Rough figures, taken from calculations and perturbed at random.

Our approximate HSE06 + spin-orbit coupling estimate of the hole barrier from the first layer into the second for the Al₀.₂₅Ga₀.₇₅As₀.₈₁₂₅P₀.₁₈₇₅/GaAs heterojunction on GaAs₀.₈₁₂₅P₀.₁₈₇₅(001) is -0.3 eV.
[approximate HSE06] The binding energy (positive if they attract) (between neutral defects) for the Mg_Hf-Hᵢ complex in HfO₂ (Pca2₁) (remark: the host may rearrange around Mg_Hf(0)) is about 4.71 eV.
With approximate r²SCAN, the segregation energy at the deepest site for Mn-doped Ni at 750 K is about -0.29 eV.
[approximate PBE0] The transition level above valence band (0/-1) for the Ti_Hf-V_O complex in baddeleyite-type HfO₂ is about 4.86 eV.
The unrelaxed work of separation that approximate r²SCAN+rVV10 assigns to ML MoSSe (Se side down) in contact with Au(100) is 1.17 J/m².
Q: What is the approximate HSE06 transition level below conduction band (+4/+2) for N on O's site next to a vacancy of Y in cubic Y2O3 (Ia-3)? A: about 4.72 eV.
We report the approximate HSE06 transition level above valence band (-1/-2) for the Mg_B-Si_B complex in hexagonal BN (remark: the host may rearrange around Mg_B–Si_B(-1); the host may rearrange around Mg_B–Si_B(-2)) as about 4.74 eV.
For the Hf_Al-Hf_Al complex in theta-Al₂O₃ (C2/m) (remark: the host may rearrange around Hf_Al–Hf_Al(-1)), the approximate HSE06 transition level below conduction band (0/-1) is 0.6 eV.
The approximate r²SCAN (VASP, relaxed, force limit: 0.01) result for the segregation energy from the bulk of P in a void of the film (site 1, with 1 Ti, 2 Ge and 4 Si as neighbours) at a contact of amorphous Ti0.50(Si,Ge)0.50 on Si0.5Ge0.5, sample 14 is 0.97 eV.
With exchange and correlation described by approximate r²SCAN+rVV10, the unrelaxed work of separation for ML PtTe₂ in contact with TaN(100) (remark: the sheet didn't stay whole) is 1.79 J/m².
Next is Ir(111) (Fm3̄m) on a Sr₂Ge(010) (Pnma) substrate (remark: this method failed a lab check: a barrier's change between two metals on one substrate), where approximate r²SCAN+rVV10 with HSE06 band edges puts the hole barrier at 0.90 eV.
